crystal, symmetry, theory, ε_elec from r2SCAN
Ca14Mg7SiO23, P63/m, ML-r²SCAN, 3.22